Output of a DFT surrogate (not first-principles results)

At the ML-HSE06 + SOC level, the Si0.90625Ge0.09375/Si0.40625Ge0.59375 heterojunction grown on Si0.96875Sn0.03125(110) (remark: this method failed a lab check) shows a hole barrier from the first layer into the second of -0.5 eV.
At the ML-r²SCAN with HSE06's shift level, amorphous Y65Al35 oxide (remark: a learned potential made the glass; this method failed a lab check) shows an estimated Tauc gap of 5.5 eV.
According to ML-r2SCAN, RaSc4Ti4O15 in P-3c1 has a static dielectric constant of 40.
According to ML-r2SCAN, RbTe4 in P21/c has a shear modulus of 6 GPa.